Estimates for ideal, clean interfaces

{"compound": "film of orthorhombic CaAg (010) on tetragonal BaS3 (100)", "method": "ML-predicted r2SCAN+rVV10", "remark": "this method failed a lab check: work of separation", "ideal work of separation [J m-2]": 2.57}
{"compound": "film of tetragonal MoSi2 (001) on tetragonal Hf3Si2 (111)", "method": "ML-predicted r2SCAN+rVV10", "ideal work of separation [J m-2]": 3.59}
{"compound": "film of hexagonal Zr5Ge3 (0001) on trigonal AgScSe2 (0001)", "method": "ML-predicted r2SCAN+rVV10", "remark": "this method failed a lab check: work of separation", "ideal work of separation [J m-2]": 2.51}
{"compound": "film of cubic ZrC (100) on tetragonal Hf2Si (101)", "method": "ML-predicted r2SCAN+rVV10", "ideal work of separation [J m-2]": 2.94}